Surrogate-model predictions

Task: estimate the ML-estimated HSE06 result for Ti in place of one Ga atom beside a Cd_Ga substitution in monoclinic Ga2O3 (remark: shallow levels aren't counted).
Answer: position of the 0/-1 level above the VBM 4.08 eV

Q: What does ML-estimated HSE06 give for vacancy-assisted Be on Ge sites (with V_Ge) in the -6 charge state in rutile GeO2?
A: The long-range migration barrier is 2.2 eV.